Surrogate-model predictions

cubic LuS(100)/marcasite-type CuSe₂(101) / surrogate r2SCAN+rVV10 / ideal work of separation 2.3 J/m²
P6/mmm YSi2(11-20) on Pm-3m VIr3(110) / surrogate r2SCAN+rVV10 / ideal work of separation 4 J/m²